crystal & method & remark & result \\
\hline
I41/amd HfSiO4(100) on P-3m1 Ho2O2Se(01-11) & ML-r2SCAN+rVV10 with HSE06 band edges & 4f levels left out & valence-band edge of HfSiO4 above that of Ho2O2Se -3.30 eV \\
P-4m2 AlInAs2(100) [zincblende (110)] on R-3 MgPdF6(01-12), fit 2 & ML-r2SCAN+rVV10 with HSE06 band edges & - & valence-band edge of AlInAs2 above that of MgPdF6 3.33 eV \\